Surrogate-model predictions for materials that may not exist.

| crystal | symmetry | method | predicted band gap [eV] |
|---|---|---|---|
| Y3CdBiS7 (yttrium cadmium bismuth sulfide) | C2/c | ML-r²SCAN+rVV10 | 2.00 |
| K3CdNi2F9 | P-3m1 | ML-r²SCAN+U | 4.86 |
| As2Hf7Ni10O29 | R-3 | ML-DFT-r2SCAN | 2.38 |
| LaYIn2Bi4 intermetallic | Pm | ML-DFT-r2SCAN | 0.00 |